Surrogate-model predictions

Si2N2O (Cmc21), Mo on Si's site next to interstitial Cu by surrogate HSE06 (remark: shallow levels aren't counted) -> E(2+/3+) - E_VBM 0.74 eV